Machine-learning estimates, not calculations

With ML-predicted r²SCAN+rVV10, we obtain for F-43m NiMnSb(111) on Pa-3 PdAs2(111) an ideal work of separation (W_sep) of 2.92 J/m^2.

Calculations on the cubic lead selenide (100)/monoclinic aluminum niobate (110) interface with ML-predicted r²SCAN+rVV10 yield an ideal work of separation (W_sep) of 0.53 J/m^2.

Calculations on I4/mmm HfH2(112) on Pna21 BiInO3(010) with ML-predicted r²SCAN+rVV10 (remark: this method failed a lab check: work of separation) yield an ideal work of separation (W_sep) of 2.57 J/m^2.

Calculations on the bcc tungsten(110)/tetragonal TaMoN(001) interface with ML-predicted r²SCAN+rVV10 yield an ideal work of separation (W_sep) of 2.82 J/m^2.

With ML-predicted r²SCAN+rVV10, we obtain for the fcc actinium(110)/cubic actinium dihydride (110) interface an ideal work of separation (W_sep) of 1.72 J/m^2.

With ML-predicted r²SCAN+rVV10, we obtain for the fcc platinum(110)/orthorhombic BaPd(010) interface an ideal work of separation (W_sep) of 2.47 J/m^2.

Calculations on P-3m1 NiTe2(0001) on P63/mmc YSF(0001) with ML-predicted r²SCAN+rVV10 (remark: this method failed a lab check: work of separation) yield an ideal work of separation (W_sep) of 0.29 J/m^2.

Calculations on Cmcm ScGe2(021) on I4/mmm Y2BiO2(001) with ML-predicted r²SCAN+rVV10 yield an ideal work of separation (W_sep) of 2.52 J/m^2.

With ML-predicted r²SCAN+rVV10, we obtain for the tetragonal trinickel phosphide (110)/cubic ScNiSb(100) interface (remark: this method failed a lab check: work of separation) an ideal work of separation (W_sep) of 2.43 J/m^2.

With ML-predicted r²SCAN+rVV10, we obtain for the tetragonal titanium hydride (101)/A15 Nb₃Au(110) interface an ideal work of separation (W_sep) of 3.33 J/m^2.

With ML-predicted r²SCAN+rVV10, we obtain for the hexagonal tantalum diboride (0001)/hexagonal gallium nitride (0001)A interface (remark: this method failed a lab check: work of separation) an ideal work of separation (W_sep) of 4.66 J/m^2.

Calculations on the hexagonal zirconium(101̄1)/B2 TiTc(111) interface with ML-predicted r²SCAN+rVV10 yield an ideal work of separation (W_sep) of 4.56 J/m^2.

With ML-predicted r²SCAN+rVV10, we obtain for the tetragonal Sr₂Nb₅O₉(001)/tetragonal niobium arsenide (103) interface an ideal work of separation (W_sep) of 1.42 J/m^2.

Calculations on the orthorhombic SrSn(010)/hexagonal Pd₂Ge(101̄0) interface with ML-predicted r²SCAN+rVV10 yield an ideal work of separation (W_sep) of 1.61 J/m^2.

Calculations on I4/mmm ZrH2(101) on Fm-3m InTe(100) with ML-predicted r²SCAN+rVV10 yield an ideal work of separation (W_sep) of 1.03 J/m^2.

Calculations on P-6m2 WC(10-10) on P63/mmc CuScO2(10-10) with ML-predicted r²SCAN+rVV10 (remark: this method failed a lab check: work of separation) yield an ideal work of separation (W_sep) of 0.95 J/m^2.